Estimates for ideal, clean interfaces

film of Nb2C(201) on LiPd(10-10)
functional: ML-predicted r²SCAN+rVV10
work per unit area to separate the interface into two free surfaces: 3.45 J/m2

film of Ag(111) on NaMgAs(101)
functional: ML-predicted r²SCAN+rVV10
remark: this method failed a lab check: work of separation
work per unit area to separate the interface into two free surfaces: 0.87 J/m2

I4/mcm Mo5Si3(100) on I-43d Cu15Si4(100)
functional: ML-predicted r²SCAN+rVV10
work per unit area to separate the interface into two free surfaces: 4.1 J/m2

film of Nb(100) on LaS(100)
functional: ML-predicted r²SCAN+rVV10
work per unit area to separate the interface into two free surfaces: 1.89 J/m2

film of YAg(111) on AgGaS2(101)
functional: ML-predicted r²SCAN+rVV10
remark: this method failed a lab check: work of separation
work per unit area to separate the interface into two free surfaces: 2.61 J/m2

film of hexagonal NbN(10-10) on YCuS2(100)
functional: ML-predicted r²SCAN+rVV10
remark: this method failed a lab check: work of separation
work per unit area to separate the interface into two free surfaces: 0.33 J/m2

film of SiO2(100) (I-42d) on Ca2Ge(001)
functional: ML-predicted r²SCAN+rVV10
work per unit area to separate the interface into two free surfaces: 2.96 J/m2